- R-3m RbPrSe2(10-14) on Cmc21 Sr2Nb2O7(010): ML-r2SCAN+rVV10 (remark: this method failed a lab check) ideal work of separation (W_sep) 0.6 J m-2
- P63/mmc Zr(0001)/P63mc MgTe(10-10) interface: ML-r2SCAN+rVV10 (remark: this method failed a lab check) ideal work of separation (W_sep) 1.5 J m-2
- C2/m SrBi2O4(100)/P-3m1 PtS2(0001) interface: ML-r2SCAN+rVV10 (remark: this method failed a lab check) ideal work of separation (W_sep) 0.3 J m-2
- R-3m LiRhO2(10-14)/Pm-3m BaMoO3(100) interface, fit 3: ML-r2SCAN+rVV10 (remark: this method failed a lab check) ideal work of separation (W_sep) 3.2 J m-2
- R-3m Y2C(10-14)/Fm-3m Na2S(111) interface: ML-r2SCAN+rVV10 (remark: this method failed a lab check) ideal work of separation (W_sep) 0.5 J m-2
- Pm-3m MgAg(110)/P63mc CdSe(0001)A interface: ML-r2SCAN+rVV10 (remark: this method failed a lab check) ideal work of separation (W_sep) 1.0 J m-2
- F-43m CdS(110) on P63/mmc Zr2InN(0001): ML-r2SCAN+rVV10 (remark: this method failed a lab check) ideal work of separation (W_sep) 2.9 J m-2
- Pmmn TaNi3(100) on P4/mmm NbIr(101): ML-r2SCAN+rVV10 (remark: this method failed a lab check) ideal work of separation (W_sep) 4.9 J m-2
- F-43m ZnSe(110)/Pbca HfO2(011) interface: ML-r2SCAN+rVV10 (remark: this method failed a lab check) ideal work of separation (W_sep) 0.8 J m-2
- Fm-3m Xe(110)/F-43m CdS(100) interface: ML-r2SCAN+rVV10 (remark: this method failed a lab check) ideal work of separation (W_sep) 0.2 J m-2
- I4/mcm Zr2Ni(101)/I-42d CuGaS2(103) interface, fit 3: ML-r2SCAN+rVV10 (remark: this method failed a lab check) ideal work of separation (W_sep) 3.2 J m-2
- P63/mmc MnAs(10-10) on P-3m1 La2O2S(0001): ML-r2SCAN+rVV10 (remark: this method failed a lab check) ideal work of separation (W_sep) 0.6 J m-2
- I-42d ZnSnSb2(110) on R-3m RbErO2(0001): ML-r2SCAN+rVV10 (remark: this method failed a lab check) ideal work of separation (W_sep) 0.4 J m-2
- P63mc PbI2(0001) [4H polytype]/P63/mmc SrAgP(0001) interface: ML-r2SCAN+rVV10 (remark: this method failed a lab check) ideal work of separation (W_sep) 0.5 J m-2
- P-3m1 Ta2C(10-10)/Fm-3m Co(100) interface: ML-r2SCAN+rVV10 (remark: this method failed a lab check) ideal work of separation (W_sep) 4.8 J m-2
- Fm-3m CsF(110)/P63/mcm Hf5Ge3(0001) interface: ML-r2SCAN+rVV10 (remark: this method failed a lab check) ideal work of separation (W_sep) 1.4 J m-2
- P213 RuSi(110)/P42/mnm ZnSb2O6(101) interface: ML-r2SCAN+rVV10 (remark: this method failed a lab check) ideal work of separation (W_sep) 2.5 J m-2
- C2/m Sr2Ru3O10(110)/Fm-3m SrO(100) interface, fit 2: ML-r2SCAN+rVV10 (remark: this method failed a lab check) ideal work of separation (W_sep) 0.9 J m-2
- Fm-3m NaBr(100)/P63/m Si3N4(10-10) interface: ML-r2SCAN+rVV10 (remark: this method failed a lab check) ideal work of separation (W_sep) 0.8 J m-2
- P63/mmc Ti2AlC(0001)/P21/c Ca2B2O5(001) interface: ML-r2SCAN+rVV10 (remark: this method failed a lab check) ideal work of separation (W_sep) 1.5 J m-2
- Pnma Sb2Se3(101) on P4/mmm TiAlN2(001) [rock salt (100)]: ML-r2SCAN+rVV10 (remark: this method failed a lab check) ideal work of separation (W_sep) 1.3 J m-2
- I4/mmm Ba2ZrO4(001)/I4/mmm Na2HgO2(110) interface: ML-r2SCAN+rVV10 (remark: this method failed a lab check) ideal work of separation (W_sep) 0.5 J m-2
- Fm-3m HfO2(110) on I-4 ZnAl2Te4(100): ML-r2SCAN+rVV10 (remark: this method failed a lab check) ideal work of separation (W_sep) 0.3 J m-2
- P-3m1 SiTe2(0001)/I4/mmm Ca4As2O(001) interface: ML-r2SCAN+rVV10 (remark: this method failed a lab check) ideal work of separation (W_sep) 0.6 J m-2